Estimated by a model fitted to DFT

estimated HSE06 gives the S_Ge-Cu_i pair in diamond-cubic Ge (Fd-3m) a binding energy associated with S_Ge(0) + Cu_i(+1) → S_Ge–Cu_i(+1) of 0.79 eV.